Estimates for ideal, clean interfaces

When a W(110) (Im3̄m)/GdTaO₄(001) (P2/c) junction is calculated with surrogate r²SCAN+rVV10 (remark: this method failed a lab check: work of separation), the interfacial work of separation is 1.9 J m⁻².
We ran surrogate r²SCAN+rVV10 on R3m CsGeI3(11-20) on R-3m TlBiS2(10-14) and found that its interfacial work of separation is 0.2 J m⁻².
We ran surrogate r²SCAN+rVV10 on a Pd₄S(110) (P4̄2₁c)/FeNi(001) (P4/mmm) junction and found that its interfacial work of separation is 3.8 J m⁻².
When a Nb₃Te(110) (Pm3̄n)/K(110) (Im3̄m) junction is calculated with surrogate r²SCAN+rVV10, the interfacial work of separation is 0.9 J m⁻².
When a Tc(0001) (P6₃/mmc)/V₂GaC(0001) (P6₃/mmc) junction is calculated with surrogate r²SCAN+rVV10, the interfacial work of separation is 5.7 J m⁻².
We ran surrogate r²SCAN+rVV10 on the Sb(0001)/Al-ended Nb₂AlC(0001) (211 MAX structure) interface (remark: this method has passed no lab check, and failed one on pairs that react) and found that its interfacial work of separation is 1.1 J m⁻².
We ran surrogate r²SCAN+rVV10 on a ThNi₂(101̄1) (P6/mmm)/YCuS₂(001) (Pnma) junction (remark: this method failed a lab check: work of separation) and found that its interfacial work of separation is 1.3 J m⁻².
When a ThSe(100) (Fm3̄m)/ZnTe(100) (F4̄3m) junction is calculated with surrogate r²SCAN+rVV10 (remark: this method failed a lab check: work of separation), the interfacial work of separation is 1.1 J m⁻².
We ran surrogate r²SCAN+rVV10 on F-43m AlSb(110) on Cc Cu2SnS3(010) and found that its interfacial work of separation is 1 J m⁻².
When R-3m BaTiF6(11-20) on R-3m CdCN2(01-12) is calculated with surrogate r²SCAN+rVV10, the interfacial work of separation is 0.4 J m⁻².
We ran surrogate r²SCAN+rVV10 on a ZrSe₃(001) (P2₁/m)/Cu₂HgGeS₄(001) (I4̄2m) junction and found that its interfacial work of separation is 0.3 J m⁻².
We ran surrogate r²SCAN+rVV10 on a Cu₃Au(110) (Pm3̄m)/ZrSi₂(021) (Cmcm) junction and found that its interfacial work of separation is 2.8 J m⁻².
We ran surrogate r²SCAN+rVV10 on a Ru(0001) (P6₃/mmc)/AuZn(111) (Pm3̄m) junction and found that its interfacial work of separation is 3.4 J m⁻².
We ran surrogate r²SCAN+rVV10 on a V₂B₃(111) (Cmcm)/Cu(110) (Fm3̄m) junction and found that its interfacial work of separation is 3.4 J m⁻².
When a Ti₃O(0001) (P3̄1c)/NbSe₂(0001) (P6₃/mmc) junction is calculated with surrogate r²SCAN+rVV10, the interfacial work of separation is 3.1 J m⁻².
We ran surrogate r²SCAN+rVV10 on an Ag₃Sn(100) (Pmmn)/SrCaGe(100) (Pnma) junction (remark: this method failed a lab check: work of separation) and found that its interfacial work of separation is 1.1 J m⁻².
When a TaB(111) (Cmcm)/PbCl₂(100) (Pnma) junction is calculated with surrogate r²SCAN+rVV10 (remark: this method failed a lab check: work of separation), the interfacial work of separation is 1.2 J m⁻².
We ran surrogate r²SCAN+rVV10 on an Al(100) (Fm3̄m)/Sr₂Nb₂O₇(010) (Cmc2₁) junction (remark: this method failed a lab check: work of separation) and found that its interfacial work of separation is 0.8 J m⁻².
We ran surrogate r²SCAN+rVV10 on a Cr₅B₃(001) (I4/mcm)/ZrB₁₂(100) (Fm3̄m) junction and found that its interfacial work of separation is 6.5 J m⁻².
We ran surrogate r²SCAN+rVV10 on a MoO₂(101̄) (P2₁/c)/WC(101̄0) (P6̄m2) junction and found that its interfacial work of separation is 1.8 J m⁻².
We ran surrogate r²SCAN+rVV10 on a LaSn₃(110) (Pm3̄m)/Au(110) (Fm3̄m) junction and found that its interfacial work of separation is 2.2 J m⁻².
We ran surrogate r²SCAN+rVV10 on a ZrGe₂(001) (Cmcm)/Os(0001) (P6₃/mmc) junction and found that its interfacial work of separation is 3.6 J m⁻².
When the Ni(111)/NiSi(011) (MnP structure) interface is calculated with surrogate r²SCAN+rVV10 (remark: this method has passed no lab check, and failed one on pairs that react), the interfacial work of separation is 3.9 J m⁻².
We ran surrogate r²SCAN+rVV10 on a CoAl(110) (Pm3̄m)/Hf₅Al₃N(101̄0) (P6₃/mcm) junction and found that its interfacial work of separation is 3.7 J m⁻².
When R-3m Ba3Nb2O8(0001) on P3121 BaZnO2(0001) is calculated with surrogate r²SCAN+rVV10, the interfacial work of separation is 1.2 J m⁻².
When a HfIr₃(100) (Pm3̄m)/Ti₆Ge₅(010) (Ibam) junction is calculated with surrogate r²SCAN+rVV10, the interfacial work of separation is 4.9 J m⁻².
When a Bi₂GeO₅(100) (Cmc2₁)/BaMgF₄(010) (Cmc2₁) junction is calculated with surrogate r²SCAN+rVV10, the interfacial work of separation is 0.7 J m⁻².
We ran surrogate r²SCAN+rVV10 on an Ir₂Si(001) (Pnma)/Co₂FeSi(111) (Fm3̄m) junction and found that its interfacial work of separation is 4.3 J m⁻².
We ran surrogate r²SCAN+rVV10 on Fm-3m Cu(110) on Pm-3m Po(100) and found that its interfacial work of separation is 1.6 J m⁻².
When the Al₃Sc(111)/YF₃(001) (β-YF3 structure) interface is calculated with surrogate r²SCAN+rVV10 (remark: this method failed a lab check: a work of adhesion's change between two substrates), the interfacial work of separation is 0.8 J m⁻².
When the CuPd(110)/Co-ended CoSi(111) (FeSi structure) interface is calculated with surrogate r²SCAN+rVV10 (remark: this method has passed no lab check, and failed one on pairs that react), the interfacial work of separation is 3.4 J m⁻².
We ran surrogate r²SCAN+rVV10 on an AgBr(100) (Fm3̄m)/CuCl(110) (F4̄3m) junction and found that its interfacial work of separation is 0.3 J m⁻².